Approximate values: calculated results with some random noise added.

In the approximate r2SCAN with HSE06 band edges description of YPb3 on AlGaSb2(001) (remark: this method failed its lab check), the Schottky barrier to the valence band is about 1.26 eV.
The association energy for EF at the VBM (energy released on pairing) that approximate hybrid DFT (HSE06) assigns to the (F_i–Al_Si) defect complex in 4H-silicon carbide (P6_3mc) is about 0.65 eV.
Approximate DFT (r2SCAN) puts the single-vacancy formation energy for Ti migration by the vacancy mechanism in Ir (Fm-3m, fcc, on Ir's site, paired with a vacancy of Ir) at 1.72 eV.
Going by approximate DFT (r2SCAN), the grain boundary segregation free energy for Y in Mo at 550 K should be about -1.5 eV.
Turning to the AlGaAs (Al fraction 0.3125)/Al0.1875Ga0.8125As0.875P0.125 interface (substrate: GaAs(001)), the approximate HSE06 + spin-orbit coupling electron barrier from the first layer into the second layer amounts to 0.0 eV.
Approximate hybrid DFT (HSE06) predicts the association energy for neutral defects (energy released on pairing) for the (P_In–Cd_In) defect complex in cubic indium phosphide (F-43m) to be 1.4 eV.
For the association energy for C_Si (q = 0) + N_i (q = +2) → (C_Si-N_i) (q = +2) (energy released on pairing) for the (N_i–C_Si) defect complex in 4H-silicon carbide (P6_3mc) (remark: C_Si–N_i(+2) can rearrange into a lower defect; the host may rearrange around C_Si–N_i(+2); C_Si–N_i can rearrange into a lower defect; N_i can rearrange into a lower defect), the approximate hybrid DFT (HSE06) value is about 3.09 eV.
Approximate r2SCAN+rVV10 with HSE06 band edges electron barrier from the bottom layer into the top layer for the 2D heterostructure LaOCl/WSTe: 1.00 eV.
The table lists the approximate r2SCAN+rVV10 with HSE06 band edges electron barrier from the substrate into the film for SrZrO3(010) (Pnma) covered by Sr2In2O5(100) (Ima2) as -2.8 eV.
Result for diffusion of aluminum-site tin via aluminum vacancies in fcc aluminum, approximate DFT (r2SCAN) level, 3D migration barrier: 1.0 eV.
The approximate r2SCAN+rVV10 with HSE06 band edges functional places the hole barrier from the film into the substrate for BaTe2(112) (I4/mcm) covered by RbHoS2(0001) (R-3m) (remark: 4f levels left out) at 0.17 eV.
The entry for C on O's site next to Ca on Hf's site in monoclinic HfO2 (P21/c) (remark: the host may rearrange around C_O–Ca_Hf(+1)) records the approximate hybrid DFT (HSE06) donor ionization energy (+/0) as 2.59 eV.
The approximate HSE06 (Ansatz, unrelaxed) result for the change in electron barrier height (ΔΦB,n) of As for Ge in the film (site 3, with 4 Ti and 2 Si as neighbours) at a contact of amorphous Ti0.33(Si,Ge)0.67 on Si0.5Ge0.5, sample 3 is about -0.22 eV.
Approximate hybrid DFT (HSE06) association energy for neutral defects (energy released on pairing) for the (Sn_In–Si_Ga) defect complex in IGZO (InGaZnO4) (P2/m, an ordered alloy): about -0.5 eV.
This section concerns the 2D heterostructure WSeTe/WTeS, whose electron barrier from the bottom layer into the top layer in approximate r2SCAN+rVV10 with HSE06 band edges is about 0.8 eV.
